(0001) TmAgSnPd2Pt2 surface (space group P-3m1) by an ML model of the study of adsorption in HSE06 (starting from r²SCAN's structures) -> HSE06 adsorption energy of N 2.23 eV